Within ML-r2SCAN+rVV10, amorphous 71.8SiO<sub>2</sub>-17.6La<sub>2</sub>O<sub>3</sub>-10.6ZrO<sub>2</sub> (mol%) (remark: a learned potential made the glass) is found to have a Young's modulus of 75 GPa. amorphous As46Sb21Te33 was studied in ML-r2SCAN+rVV10 (remark: a learned potential made the glass), where its Young's modulus equals 24.2 GPa. amorphous 64TiO<sub>2</sub>-12.8Nb<sub>2</sub>O<sub>5</sub>-19.8SiO<sub>2</sub>-3.5Bi<sub>2</sub>O<sub>3</sub> (mol%) was studied in ML-r2SCAN+rVV10 (remark: a learned potential made the glass), where its Young's modulus equals 91 GPa. amorphous Si25In15Se60 was studied in ML-r2SCAN+rVV10 (remark: a learned potential made the glass), where its Young's modulus equals 20.4 GPa. Within ML-r2SCAN+rVV10, a-Si<sub>31</sub>Se<sub>59</sub>Te<sub>10</sub> (remark: a learned potential made the glass) is found to have a Young's modulus of 12.6 GPa. amorphous As22Al28Sb10Se40 was studied in ML-r2SCAN+rVV10 (remark: a learned potential made the glass), where its Young's modulus equals 37.6 GPa. amorphous Fe<sub>66</sub>P<sub>25</sub>Cr<sub>9</sub> alloy was studied in ML-r2SCAN (remark: a learned potential made the glass; the modulus is about 15% above a fully relaxed glass's), where its Young's modulus equals 147 GPa. Within ML-r2SCAN+rVV10, amorphous As<sub>26</sub>Nb<sub>74</sub> alloy (remark: a learned potential made the glass) is found to have a Young's modulus of 141 GPa. Within ML-r2SCAN+rVV10, a-Sb<sub>54</sub>As<sub>4</sub>Se<sub>22</sub>Te<sub>20</sub> (remark: a learned potential made the glass) is found to have a Young's modulus of 24.2 GPa. a-Si<sub>0.6</sub>Al<sub>0.4</sub>O<sub>0.9</sub>N<sub>0.6</sub> was studied in ML-r2SCAN+rVV10 (remark: a learned potential made the glass), where its Young's modulus equals 162 GPa. Within ML-r2SCAN, amorphous Y<sub>43</sub>Fe<sub>39</sub>B<sub>18</sub> alloy (remark: a learned potential made the glass; the modulus is about 15% above a fully relaxed glass's) is found to have a Young's modulus of 60 GPa. Within ML-r2SCAN+rVV10, amorphous Si89Hf11 oxynitride with 46% N (remark: a learned potential made the glass) is found to have a Young's modulus of 149 GPa. amorphous Ge45Ga21Te34 was studied in ML-r2SCAN+rVV10 (remark: a learned potential made the glass), where its Young's modulus equals 49.3 GPa. Within ML-r2SCAN, amorphous Mo<sub>33</sub>B<sub>17</sub>Cr<sub>42</sub>P<sub>8</sub> alloy (remark: a learned potential made the glass; the modulus is about 15% above a fully relaxed glass's) is found to have a Young's modulus of 190 GPa. Within ML-r2SCAN+rVV10, a-Si<sub>79</sub>N<sub>8</sub>H<sub>13</sub> (mass density 2.251 g cm⁻³) (remark: a learned potential made the glass) is found to have a Young's modulus of 104 GPa. amorphous As71In15Zn14 oxide was studied in ML-r2SCAN+rVV10 (remark: a learned potential made the glass), where its Young's modulus equals 56 GPa. amorphous 60Al<sub>2</sub>O<sub>3</sub>-40GeO<sub>2</sub> (mol%) was studied in ML-r2SCAN+rVV10 (remark: a learned potential made the glass), where its Young's modulus equals 141 GPa. Within ML-r2SCAN+rVV10, amorphous Si88Mg7Al5 oxide (remark: a learned potential made the glass) is found to have a Young's modulus of 71 GPa. amorphous C72Si25N3 at 2.153 g/cm³ was studied in ML-r2SCAN+rVV10 (remark: a learned potential made the glass), where its Young's modulus equals 170 GPa. amorphous 63.9SiO<sub>2</sub>-21.8Ta<sub>2</sub>O<sub>5</sub>-14.3Al<sub>2</sub>O<sub>3</sub> (mol%) was studied in ML-r2SCAN+rVV10 (remark: a learned potential made the glass), where its Young's modulus equals 72 GPa. Within ML-r2SCAN+rVV10, amorphous Zn53Ga29In18 oxide (remark: a learned potential made the glass) is found to have a Young's modulus of 98 GPa. amorphous 76.7HfO<sub>2</sub>-19.7SrO-3.6Al<sub>2</sub>O<sub>3</sub> (mol%) was studied in ML-r2SCAN+rVV10 (remark: a learned potential made the glass), where its Young's modulus equals 121 GPa. amorphous Co<sub>59</sub>B<sub>23</sub>W<sub>18</sub> alloy was studied in ML-r2SCAN (remark: a learned potential made the glass; the modulus is about 15% above a fully relaxed glass's), where its Young's modulus equals 213 GPa. amorphous 81.7SnO<sub>2</sub>-11.8La<sub>2</sub>O<sub>3</sub>-6.5Al<sub>2</sub>O<sub>3</sub> (mol%) was studied in ML-r2SCAN+rVV10 (remark: a learned potential made the glass), where its Young's modulus equals 115 GPa. Within ML-r2SCAN, amorphous La<sub>33</sub>Ca<sub>36</sub>Ti<sub>31</sub> alloy (remark: a learned potential made the glass; the modulus is about 15% above a fully relaxed glass's) is found to have a Young's modulus of 25.5 GPa. amorphous 66.3SnO<sub>2</sub>-16.3In<sub>2</sub>O<sub>3</sub>-11.6SiO<sub>2</sub>-5.8HfO<sub>2</sub> (mol%) was studied in ML-r2SCAN+rVV10 (remark: a learned potential made the glass), where its Young's modulus equals 117 GPa. Within ML-r2SCAN+rVV10, amorphous 81.1SiO<sub>2</sub>-11.1Al<sub>2</sub>O<sub>3</sub>-7.8ZrO<sub>2</sub> (mol%) (remark: a learned potential made the glass) is found to have a Young's modulus of 73 GPa. Within ML-r2SCAN+rVV10, a-O<sub>78</sub>H<sub>22</sub> (mass density 3.070 g cm⁻³) (remark: a learned potential made the glass) is found to have a Young's modulus of 322 GPa. amorphous 59.2BaO-11.7La<sub>2</sub>O<sub>3</sub>-17.9SiO<sub>2</sub>-11.2TiO<sub>2</sub> (mol%) was studied in ML-r2SCAN+rVV10 (remark: a learned potential made the glass), where its Young's modulus equals 51.6 GPa. Within ML-r2SCAN+rVV10, amorphous 22.7La<sub>2</sub>O<sub>3</sub>-31.9SiO<sub>2</sub>-24.5HfO<sub>2</sub>-20.9PbO (mol%) (remark: a learned potential made the glass) is found to have a Young's modulus of 73 GPa. Within ML-r2SCAN+rVV10, a-Ge<sub>43</sub>Se<sub>30</sub>Te<sub>27</sub> (remark: a learned potential made the glass) is found to have a Young's modulus of 24.9 GPa. amorphous Al62Ge23Zr15 oxide was studied in ML-r2SCAN+rVV10 (remark: a learned potential made the glass), where its Young's modulus equals 134 GPa.